Surrogate-model predictions for materials that may not exist:

Calculations on a Li interstitial in TiO2 (P42/mnm) with ML-HSE06 hybrid DFT (remark: further charges may be stable) yield a (+/0) defect level above the top of the valence band of 3.23 eV.
Calculations on a (112) slab of Al2Ni3Ru3 (Pmmm) with ML-r2SCAN meta-GGA yield a workfunction of 4.85 eV.